Approximate values from a learned model for materials that may not exist (not first-principles results)

film of Fm$\bar{3}$m ThSe(100) on P6$_3$mc GaN(10$\bar{1}$0)
functional: ML-r²SCAN+rVV10
shortest distance across: 2.33 Å

film of P6$_3$/mmc WSe$_2$(0001) on Pnma PdGe(111), lattice match 3
functional: ML-r²SCAN+rVV10
shortest distance across: 2.70 Å

film of Fm$\bar{3}$m Ag(111) on Fd$\bar{3}$m ZrMo$_2$(110), lattice match 2
functional: ML-r²SCAN+rVV10
shortest distance across: 2.74 Å

film of P4mm BaTiO$_3$(100) on C2/m Al$_2$O$_3$(100)
functional: ML-r²SCAN+rVV10
shortest distance across: 1.96 Å

film of R$\bar{3}$c AlF$_3$(01$\bar{1}$2) on Fm$\bar{3}$m LaP(100)
functional: ML-r²SCAN+rVV10
shortest distance across: 2.50 Å

film of Pnma TiSi(210) on Fm$\bar{3}$m Cu(100)
functional: ML-r²SCAN+rVV10
shortest distance across: 2.25 Å

film of I4/mmm In(101) on C2/c SrSiO$_3$(100), lattice match 2
functional: ML-r²SCAN+rVV10
shortest distance across: 2.31 Å

Pn-3m Cu2O(111) on F-43m GaAs(111)B, fit 2
functional: ML-r²SCAN+rVV10
shortest distance across: 1.92 Å

Fm-3m PbS(110) on Fm-3m Ni(110)
functional: ML-r²SCAN+rVV10
shortest distance across: 2.24 Å

film of P6$_3$/mmc Ti$_2$AlC(0001) on Fm$\bar{3}$m PbSe(110)
functional: ML-r²SCAN+rVV10
shortest distance across: 2.50 Å

film of Im$\bar{3}$m Na(110) on F$\bar{4}$3m GaAs(110)
functional: ML-r²SCAN+rVV10
shortest distance across: 2.86 Å

film of P$\bar{1}$ In$_4$Sn$_3$O$_{12}$(01$\bar{1}$) on Ccce AuSn$_4$(010)
functional: ML-r²SCAN+rVV10
shortest distance across: 2.07 Å

F-43m ZnS(110) on P63/mmc YCuO2(11-20)
functional: ML-r²SCAN+rVV10
shortest distance across: 2.01 Å

film of Im$\bar{3}$m Li(110) on P4$_2$/mnm TaO$_2$(101), lattice match 2
functional: ML-r²SCAN+rVV10
shortest distance across: 1.82 Å

film of Fm$\bar{3}$m HgF$_2$(100) on R$\bar{3}$m RbLaO$_2$(10$\bar{1}$4)
functional: ML-r²SCAN+rVV10
shortest distance across: 2.20 Å

film of Pm$\bar{3}$m PbTiO$_3$(100) on P$\bar{3}$m1 HfS$_2$(0001)
functional: ML-r²SCAN+rVV10
shortest distance across: 2.91 Å

Cmcm Zr3AlN(010) on P42/mbc PdSe(100)
functional: ML-r²SCAN+rVV10
shortest distance across: 2.49 Å

film of P6$_3$/mmc Zr(0001) on R$\bar{3}$m NaScO$_2$(0001)
functional: ML-r²SCAN+rVV10
shortest distance across: 3.33 Å

film of P4/mbm Nb$_3$Si$_2$(100) on Fm$\bar{3}$m Ni(111)
functional: ML-r²SCAN+rVV10
shortest distance across: 2.21 Å

film of Fm$\bar{3}$m BaS(100) on I$\bar{4}$2d CuBS$_2$(103)
functional: ML-r²SCAN+rVV10
shortest distance across: 2.09 Å

film of I4/m Ti$_5$Te$_4$(110) on Fm$\bar{3}$m SrSe(100)
functional: ML-r²SCAN+rVV10
shortest distance across: 2.78 Å

film of C2/c Bi$_2$Se$_3$O$_{10}$(100) on I4mm BaSrTi$_2$O$_6$(110) [perovskite (100)]
functional: ML-r²SCAN+rVV10
shortest distance across: 1.97 Å

film of P6$_3$/mmc BN(0001) on I4/mcm BaTe$_2$(112)
functional: ML-r²SCAN+rVV10
shortest distance across: 3.35 Å

film of F$\bar{4}$3m GaAs(110) on P$\bar{3}$m1 MgAl$_2$C$_2$(0001)
functional: ML-r²SCAN+rVV10
shortest distance across: 2.12 Å